Estimates from a network trained on simulations for materials that may not exist.

At the ML-r²SCAN with HSE06's shift level, amorphous Sn49Ti38W13 oxide (remark: a learned potential made the glass; this method failed a lab check) shows a predicted Tauc gap of 3.76 eV.

According to ML-r²SCAN with HSE06's shift, a-AsSbTe (atomic ratio As:Sb:Te = 56:8:36) (remark: a learned potential made the glass; this method failed a lab check) has a predicted Tauc gap of 0.62 eV.

At the ML-r²SCAN with HSE06's shift level, a-Si–B–Y–O–N (22.1 at.% Si, 12.8 at.% B, 5.2 at.% Y, 37.1 at.% O and 22.7 at.% N) (remark: a learned potential made the glass; this method failed a lab check) shows a predicted Tauc gap of 4.99 eV.

At the ML-r²SCAN with HSE06's shift level, a-SnSeS (atomic ratio Sn:Se:S = 4:87:9) (remark: a learned potential made the glass; this method failed a lab check) shows a predicted Tauc gap of 1.44 eV.

According to ML-r²SCAN with HSE06's shift, amorphous Ge81Ni12Nb7 oxide (remark: a learned potential made the glass; this method failed a lab check) has a predicted Tauc gap of 4.76 eV.

According to ML-r²SCAN with HSE06's shift, a-Si20.5Al14.3K1.8O63.4 (remark: a learned potential made the glass; this method failed a lab check) has a predicted Tauc gap of 6.45 eV.

According to ML-r²SCAN with HSE06's shift, a-BaGeSe (atomic ratio Ba:Ge:Se = 34:22:44) (remark: a learned potential made the glass; this method failed a lab check) has a predicted Tauc gap of 2.04 eV.

According to ML-r²SCAN with HSE06's shift, a-Si–Ca–O–N (31.5 at.% Si, 3.9 at.% Ca, 60.1 at.% O and 4.5 at.% N) (remark: a learned potential made the glass; this method failed a lab check) has a predicted Tauc gap of 6.47 eV.